Q: What does ML-r²SCAN+rVV10 give for AlF3(01-12) on a ZrRu(100) substrate (remark: this method failed a lab check)?
A: The work of separation (WoS) is 1.28 J/m².

Task: estimate the ML-r²SCAN+rVV10 result for rhombohedral CuAlO2(01-12) on a SbI3(0001) substrate (remark: this method failed a lab check).
Answer: work of separation (WoS) 0.35 J/m²

Q: What does ML-r²SCAN+rVV10 give for I4/mmm Pt2Si(112) on Fm-3m MgSe(100) (remark: this method failed a lab check)?
A: The work of separation (WoS) is 0.96 J/m².

Task: estimate the ML-r²SCAN+rVV10 result for Fm-3m Al(100) on I-4 InPS4(100) (remark: this method failed a lab check).
Answer: work of separation (WoS) 0.78 J/m²

Q: What does ML-r²SCAN+rVV10 give for Pm-3m Ti3AlC(100) on Pbca HfO2(011) (remark: this method failed a lab check)?
A: The work of separation (WoS) is 2.13 J/m².

Task: estimate the ML-r²SCAN+rVV10 result for Bi2O2Se(101) on a HfSiO4(100) substrate (remark: this method failed a lab check).
Answer: work of separation (WoS) 0.61 J/m²

Task: estimate the ML-r²SCAN+rVV10 result for I4/m Ti5Te4(110) on Pm-3n Mo3Ga(110) (remark: this method failed a lab check).
Answer: work of separation (WoS) 2.49 J/m²

Task: estimate the ML-r²SCAN+rVV10 result for β-W(100) on a LuPd(110) substrate (remark: this method failed a lab check).
Answer: work of separation (WoS) 3.57 J/m²

Task: estimate the ML-r²SCAN+rVV10 result for MoC(10-11) on a GeS(100) substrate (remark: this method failed a lab check).
Answer: work of separation (WoS) 1.94 J/m²

Task: estimate the ML-r²SCAN+rVV10 result for LaCd(110) on a Bi2In4S9(001) substrate (remark: this method failed a lab check).
Answer: work of separation (WoS) 2.16 J/m²

Q: What does ML-r²SCAN+rVV10 give for HfSe3(001) on a CsAu(110) substrate (remark: this method failed a lab check)?
A: The work of separation (WoS) is 0.39 J/m².

Q: What does ML-r²SCAN+rVV10 give for cubic GeTe(100) on a CoSi(100) substrate (remark: this method failed a lab check)?
A: The work of separation (WoS) is 1.68 J/m².

Q: What does ML-r²SCAN+rVV10 give for Ba2In2O5(100) on a PbZrO3(001) substrate (remark: this method failed a lab check)?
A: The work of separation (WoS) is 1.94 J/m².

Q: What does ML-r²SCAN+rVV10 give for P4/nmm PbClF(001) on Pnma Na2S5(011) (remark: this method failed a lab check)?
A: The work of separation (WoS) is 0.24 J/m².

Q: What does ML-r²SCAN+rVV10 give for Rb2Te(111) on a BeS(111)B substrate, lattice match 2 (remark: this method failed a lab check)?
A: The work of separation (WoS) is 0.69 J/m².

Q: What does ML-r²SCAN+rVV10 give for Pd4S(100) on a Sb2Se3(100) substrate (remark: this method failed a lab check)?
A: The work of separation (WoS) is 1.86 J/m².

Task: estimate the ML-r²SCAN+rVV10 result for Fd-3m HfMo2(111) on P63/mmc WS2(0001) (remark: this method failed a lab check).
Answer: work of separation (WoS) 1.83 J/m²

Q: What does ML-r²SCAN+rVV10 give for Pm-3m VRh3(111) on Fm-3m VN(100), fit 2 (remark: this method failed a lab check)?
A: The work of separation (WoS) is 2.90 J/m².

Q: What does ML-r²SCAN+rVV10 give for Im-3m W(110) on R-3m SnSb2Te4(0001), fit 2 (remark: this method failed a lab check)?
A: The work of separation (WoS) is 1.88 J/m².

Q: What does ML-r²SCAN+rVV10 give for CoSn2(110) on a HfC(100) substrate (remark: this method failed a lab check)?
A: The work of separation (WoS) is 1.71 J/m².

Q: What does ML-r²SCAN+rVV10 give for CuAu(101) on a Ge2ON2(100) substrate (remark: this method failed a lab check)?
A: The work of separation (WoS) is 2.23 J/m².

Task: estimate the ML-r²SCAN+rVV10 result for Fm-3m Ni(111) on I-42d CuPN2(110), fit 3 (remark: this method failed a lab check).
Answer: work of separation (WoS) 2.64 J/m²

Task: estimate the ML-r²SCAN+rVV10 result for C2/c Pd5B2(201) on P2/c NiWO4(010) (remark: this method failed a lab check).
Answer: work of separation (WoS) 1.18 J/m²

Task: estimate the ML-r²SCAN+rVV10 result for P63/m Ba4Ta2O9(10-10) on Fm-3m PbPo(110), fit 2 (remark: this method failed a lab check).
Answer: work of separation (WoS) 0.48 J/m²

Task: estimate the ML-r²SCAN+rVV10 result for TaRu(101) on a Bi(01-12) substrate (remark: this method failed a lab check).
Answer: work of separation (WoS) 2.03 J/m²

Q: What does ML-r²SCAN+rVV10 give for CuAu3(100) on a MoB2(10-11) substrate, lattice match 2 (remark: this method failed a lab check)?
A: The work of separation (WoS) is 3.38 J/m².

Task: estimate the ML-r²SCAN+rVV10 result for Ca4As2O(001) on a Cu2GeSe3(010) substrate (remark: this method failed a lab check).
Answer: work of separation (WoS) 0.86 J/m²

Q: What does ML-r²SCAN+rVV10 give for P-43m Cu3TaS4(100) on Fm-3m MgO(100) (remark: this method failed a lab check)?
A: The work of separation (WoS) is 0.74 J/m².

Q: What does ML-r²SCAN+rVV10 give for Cu2MgSiS4(010) on a CaZn2As2(0001) substrate (remark: this method failed a lab check)?
A: The work of separation (WoS) is 0.58 J/m².

Task: estimate the ML-r²SCAN+rVV10 result for CdP2(010) on a SnF4(001) substrate (remark: this method failed a lab check).
Answer: work of separation (WoS) 0.55 J/m²

Q: What does ML-r²SCAN+rVV10 give for Fm-3m AgCl(110) on C2/c BiVO4(010) (remark: this method failed a lab check)?
A: The work of separation (WoS) is 0.63 J/m².

Q: What does ML-r²SCAN+rVV10 give for SrO(100) on a BaMgF4(010) substrate, lattice match 2 (remark: this method failed a lab check)?
A: The work of separation (WoS) is 0.51 J/m².